Estimates for ideal, clean interfaces

{"compound": "hexagonal MoS2(0001) deposited on orthorhombic RuSb2(010)", "method": "surrogate r²SCAN+rVV10", "work per unit area to separate the interface into two free surfaces [J m⁻²]": 0.3}